(10-11) sodium yttrium sulfide surface [R-3m], from the bulk band edges
functional: ML-HSE06
ionization potential: 5.77 eV

V2Ir2Pt [Immm]
functional: ML-r2SCAN
predicted Eg: 0.00 eV

HfTiMn4 [R3m]
functional: ML-r2SCAN
incompressibility: 84 GPa

aluminum zirconium tantalum oxide glass (Zr/(Al+Zr+Ta) = 0.43, Ta/(Al+Zr+Ta) = 0.09)
functional: ML-r2SCAN+rVV10
remark: a learned potential made the glass
modulus of elasticity in tension: 142 GPa

Se-Te-Nb glass (26 at.% Te and 19 at.% Nb, balance Se)
functional: ML-r2SCAN+rVV10
remark: a learned potential made the glass
modulus of elasticity in tension: 22.5 GPa

HfO2–Lu3Zr interface
functional: ML-r2SCAN
remark: a learned potential made the glass
work of separation W_sep without relaxation: 4.15 J/m2

Hg0.5Mg0.5Te–CdTe heterointerface on InP(001)
functional: ML-HSE06 with spin–orbit coupling
remark: this method failed a lab check
CBO (CdTe relative to Hg0.5Mg0.5Te): 0.10 eV

Mg9ZrIn7B12O15 [C2]
functional: ML-r2SCAN
intrinsic resistivity at 300 K: 28.3 micro-ohm cm

Y5As2O10Br [C2/m], Y–Br exchange defect, charge: 0
functional: ML-r2SCAN
energy required to interchange two atoms on nearby lattice sites: 6.37 eV

CaGe2MoO7 [C2]
functional: ML-r2SCAN
effective hole mass: 8.3 m0

Si2NBr5 [P21/c], (010) surface, from the bulk band edges
functional: ML-r2SCAN+rVV10
ionization potential: 7.14 eV

(10-1) Sc4Pd5Au surface [C2/m]
functional: ML-r2SCAN
E_vac − EF: 3.69 eV

ZnInAsTe [Cc]
functional: ML-r2SCAN+rVV10
effective hole mass: 0.38 m0

TiGeF6 [Cc]
functional: ML-r2SCAN
ε∞ (r2SCAN): 2.64

Ag2CuF8 [P21/c]
functional: ML-r2SCAN
formation energy per atom: -1.35 eV per atom

HfFeGe [Pnma]
functional: ML-r2SCAN
plasma energy: 1.77 eV

SnCl4·5H2O [C2/c], O vacancy
functional: ML-HSE06
remark: further charges may be stable
ε(0/−) − Ev: 4.14 eV

Ca4RuHg [F-43m]
functional: ML-r2SCAN+rVV10
G-modulus: 15.9 GPa

BaSrMnS3 [Cmcm]
functional: ML-r2SCAN+rVV10
formation energy per atom: -2.01 eV per atom

hafnium aluminum strontium oxide glass (Al/(Hf+Al+Sr) = 0.21, Sr/(Hf+Al+Sr) = 0.06)
functional: ML-r2SCAN+rVV10
remark: a learned potential made the glass
material density: 8.13 g/cm³

(001) CaMnSnO3 surface [Pnma]
functional: ML-r2SCAN
surface energy per unit area: 0.48 J/m2

silicon [Fd-3m], molybdenum interstitial defect
functional: ML-r2SCAN with HSE06 band edges
remark: further charges may be stable
ε(+/0) − Ev: 0.43 eV

Ni2GeGa [Pmn21]
functional: ML-r2SCAN
intrinsic resistivity at 300 K: 10.1 micro-ohm cm

ZnTb4O7 [Cmcm]
functional: ML-HSE06
ion-clamped dielectric constant: 3.93